Estimated by a model fitted to DFT

We ran ML-r2SCAN+rVV10 on a film of trigonal Ti₂O(01-11) on cubic Ir(111) and found that its separation work is 5.4 J/m².
When a film of L12 ScRh₃(100) on cubic Si(110) is calculated with ML-r2SCAN+rVV10 (remark: this method failed a lab check: work of separation), the separation work is 5.5 J/m².
When I-42d CuBS2(101) on Pbcn Rh2O3(001) is calculated with ML-r2SCAN+rVV10, the separation work is 1.5 J/m².
When F-43m NiMnSb(111) on Fm-3m LaMg3(100) is calculated with ML-r2SCAN+rVV10, the separation work is 2.3 J/m².
We ran ML-r2SCAN+rVV10 on a film of orthorhombic Ti₆Ge₅(010) on hcp Tl(0001) and found that its separation work is 1.4 J/m².
When a film of hexagonal Zr(0001) on tetragonal Hf₂Ge(211) is calculated with ML-r2SCAN+rVV10, the separation work is 3.6 J/m².
We ran ML-r2SCAN+rVV10 on a film of cubic KHgF₃(110) on cubic YNiBi(100) and found that its separation work is 2.8 J/m².
We ran ML-r2SCAN+rVV10 on a film of tetragonal LaCuOSe(102) on pyrite-type PtAs₂(100) and found that its separation work is 0.9 J/m².
We ran ML-r2SCAN+rVV10 on a film of hexagonal TiB₂(0001) on hexagonal Mg(0001) and found that its separation work is 3.8 J/m².
When a film of orthorhombic Y₃TaO₇(110) on triclinic Te₃SeO₈(001) is calculated with ML-r2SCAN+rVV10, the separation work is 0.7 J/m².
When Im-3m V(111) on Pnma GeS(001) is calculated with ML-r2SCAN+rVV10 (remark: this method failed a lab check: work of separation), the separation work is 4.2 J/m².
When Fm-3m Au(110) on P63/mcm Sc5Si3(0001) is calculated with ML-r2SCAN+rVV10, the separation work is 4 J/m².
When a film of hexagonal Ti₃Se₄(10-10) on trigonal GaPO₄(10-10) is calculated with ML-r2SCAN+rVV10 (remark: this method failed a lab check: work of separation), the separation work is 1.1 J/m².
We ran ML-r2SCAN+rVV10 on a film of cubic Li₂AgSb(100) on cubic Ge(100) and found that its separation work is 1.3 J/m².
When a film of monoclinic TaSb₂(20-1) on tetragonal MnPd(001) is calculated with ML-r2SCAN+rVV10, the separation work is 2.6 J/m².
When P21/m MoTe2(001) on P63/mmc SrAgP(10-10) is calculated with ML-r2SCAN+rVV10 (remark: this method failed a lab check: work of separation), the separation work is 0.5 J/m².